Output of a DFT surrogate for real and hypothetical materials (not calculations).

Within ML-r2SCAN, the V3Ca/amorphous ZrO2 interface (remark: a learned potential made the glass; this method failed a lab check) is found to have an effective work function (EWF) of 3.55 eV.

the Sb3La/amorphous HfSiO4 interface was studied in ML-r2SCAN (remark: a learned potential made the glass; this method failed a lab check), where its effective work function (EWF) equals 3.96 eV.